Machine-learning estimates, not calculations

ML-predicted HSE06 predicts that Ta atom at an interstitial site in the +3 charge state in SiC [F-43m] (3C) has a hopping barrier for long-range diffusion of 2.1 eV.